Formula & Functional & Energy per unit interface area [J/m2] \\
\hline
Ir2Si on GaN(0001) & ML-r2SCAN & 1.36 \\
interface between LaSi2 and diamond(001) & ML-r2SCAN & 3.61 \\
Ta2Ni on AlGaN2(10-10) & ML-r2SCAN & 1.21 \\
interface between Au5Sn and InAlAs2(110) & ML-r2SCAN & 0.29 \\
interface between MnSi and α-Ga2O3(0001) & ML-r2SCAN & 0.98 \\
interface between Ta2Si and InAs(001) & ML-r2SCAN & 1.13 \\
Ti3Cu4 on ZnO(000-1) & ML-r2SCAN & -3.02 \\
interface between Hf3Rh5 and Si(110), with interfacial Sr & ML-r2SCAN & -0.02 \\
ScIr2 on CdZnTe2(110) & ML-r2SCAN & 0.51 \\
interface between Ti5Si3 and ZnO(0001) & ML-r2SCAN & -2.02 \\
interface between TaB2 and AlGaSb2(001) & ML-r2SCAN & 1.31 \\
interface between ScAg and 4H-SiC(000-1) & ML-r2SCAN & 1.16 \\
ErAs on β-Ga2O3(001) & ML-r2SCAN & -1.58 \\
interface between V2B3 and InAlP2(001) & ML-r2SCAN & 1.65 \\
interface between TiAl2 and ZnO(0001) & ML-r2SCAN & -3.22 \\
interface between Ta2Ni and AlGaN2(0001) & ML-r2SCAN & 0.93 \\
Ba on GaN(10-10) & ML-r2SCAN & 0.48 \\
interface between Hf5Si3 and Si(111), with interfacial Sb & ML-r2SCAN & 1.06 \\
SrSi on CdTe(110) & ML-r2SCAN & -1.05 \\
interface between Nb6C5 and Si(001), with interfacial As & ML-r2SCAN & 1.20 \\
interface between W and α-Ga2O3(11-20) & ML-r2SCAN & -0.22 \\
TiAl on Si(001), with segregated Pt & ML-r2SCAN & 0.00 \\
interface between TiPdGe and InGaP2(001) & ML-r2SCAN & 0.44 \\
YGe on CdTe(001) & ML-r2SCAN & -0.29 \\